These calculated values have been blurred a little, so none is exact

zircon, ZrSiO4, single Al atom replacing Si immediately neighbouring a single La atom replacing Zr by approximate HSE06 → binding energy of the pair in charge state -1 0.05 eV
InGaAs2, interstitially diffusing Pt carrying total charge 0, ordered zinc-blende by approximate r2SCAN → migration barrier (in all three dimensions) 0.91 eV
2H-WS2, V_W-V_W complex by approximate HSE06 → binding energy for v_W(0) + v_W(0) → v_W–v_W(0) 2.31 eV
β-Ga2O3, C on O's site next to Ti on Ga's site by approximate HSE06 (remark: C_O–Ti_Ga(+6) has rearranged away from the named sites; C_O–Ti_Ga(+6) may not be converged; the host may rearrange around C_O–Ti_Ga(+6); C_O(+5) may not be converged) → fixed-charge binding energy for C_O(+5) + Ti_Ga(+1) → C_O–Ti_Ga(+6) -0.97 eV
o-HfO2 [Pca21], N_O substitutional defect paired with the N-on-O substitution at nearest-neighbour distance by approximate HSE06 (remark: N_O–N_O(+4) may not be converged) → +4/+3 ionization level above the VBM 1.66 eV
2H-WSe2 [P63/mmc], substitutional P on the Se site with Nb substituting for W as its nearest neighbour by approximate HSE06 → binding energy of the complex formed via Nb_W(-1) + P_Se(-1) → Nb_W–P_Se(-2) -0.39 eV
BN [F-43m], Ag atom at an interstitial site [0], zinc-blende, unpaired electrons: 1 by approximate r2SCAN → migration enthalpy (in all three dimensions) 2.49 eV
HfZrO4 [Pc], C_O-La_Hf pair, an ordered alloy by approximate HSE06 → binding energy of the -1 complex 0.49 eV
orthorhombic Si2N2O, first-neighbour pair formed by Al occupying one Si site and O on the N sublattice by approximate HSE06 (remark: the host may rearrange around Al_Si–O_N(-2)) → transition level above valence band (0/-2) 4.92 eV
Si, N interstitial in the +1 charge state, diamond-cubic by approximate HSE06 (remark: The lowest form's or the saddle's largest moves, in the smaller cell and then in HSE06, add up to over 0.8 Å, so HSE06's value is less sure) → migration barrier (along [0 1 1]) 1.65 eV
wurtzite GaN, nearest-neighbour pair of an empty N lattice site and substitutional Li on the Ga site by approximate HSE06 → transition level above valence band (+1/-1) 1.54 eV
α-Al2O3, nearest-neighbour pair of the Cl-on-O substitution and Zn on the Al sublattice by approximate HSE06 → +2/+1 thermodynamic level (from VBM) 0.46 eV
zinc-blende GaAs, Ca_Ga–V_Ga pair carrying total charge -4 by approximate r2SCAN (remark: The guest and the vacancy have formal charges of one sign, so they may repel, and be kept together only by the definition; The r2SCAN search in 216 sites also met a path whose top is at only about 1.9 eV; The lowest form's or the saddle's largest moves, in the smaller cell and then in HSE06, add up to over 0.8 Å, so HSE06's value is less sure) → migration barrier (in all three dimensions) 2.2 eV
SiC, O_Si–V_Si complex in charge state 0, 3C, unpaired electrons: 2 by approximate r2SCAN (remark: The search reached its limit of time before it had tried every likely hop, so a lower path is likelier than usual; In r2SCAN the search met a form with two or more host atoms on other elements' sites, 4.7 eV under the path's top; The r2SCAN search in 128 sites also met a path whose top is at only about 6.1 eV; If the spin changes on the way, to 0 unpaired electrons, the barrier in r2SCAN could be as low as 4.90 eV, or lower if opposite spins part; If the spin changes on the way, to 0 unpaired electrons, the barrier in HSE06 could be as low as 5.23 eV, or lower if opposite spins part; In r2SCAN, in the smaller cell, this record's own spin lies at only 5.03 eV at the highest saddle of the path with 0 unpaired electrons) → rate-limiting migration barrier (in all three dimensions) 6.8 eV
zinc-blende GaSb, diffusing Hf interstitials [+1], unpaired electrons: 3 by approximate r2SCAN (remark: If the spin changes on the way, to 1 unpaired electrons, the barrier in r2SCAN could be as low as 1.19 eV) → long-range migration barrier (in all three dimensions) 1.63 eV
α-quartz SiO2, As_Si substitution next to Mg replacing a Si atom by approximate HSE06 (remark: the host may rearrange around As_Si–Mg_Si(+1); the host may rearrange around Mg_Si(0)) → energy released by the reaction As_Si(+1) + Mg_Si(0) → As_Si–Mg_Si(+1) 1.19 eV
hafnon, HfSiO4, B on Si's site next to interstitial H by approximate HSE06 → transition level for 0/-2 relative to the VBM 5.8 eV
LiTaO3 [R3c], interstitial N diffusion, rhombohedral, charge +3 by approximate r2SCAN → diffusion barrier (within the (0 0 1) plane) 0.6 eV
wurtzite BeO, B on interstitial sites with charge -1 by approximate r2SCAN → migration barrier (within the (0 0 1) plane) 0.68 eV
monoclinic ZrO2, Cl on O's site next to F on O's site by approximate HSE06 → binding energy associated with Cl_O(0) + F_O(+1) → Cl_O–F_O(+1) 0.1 eV
Si3N4, +2 state of Ca atom at an interstitial site, β-phase by approximate r2SCAN → rate-limiting migration barrier (along [0 0 1]) 0.23 eV
crystalline InGaZnO4, with Ga and Zn ordered in rows, Al on Ga's site next to interstitial F by approximate HSE06 (remark: Al_Ga–F_i can rearrange into a lower defect; F_i can rearrange into a lower defect) → binding energy in the neutral charge state 0.4 eV
zinc-blende AlAs, Zr on the Al site paired with a Al vacancy [-2] by approximate r2SCAN → energy barrier for diffusion (excluding formation) (in all three dimensions) 2.36 eV
bixbyite Y2O3, F on O's site next to interstitial H by approximate HSE06 → ε(-1/-2) referenced to the valence band edge 5.76 eV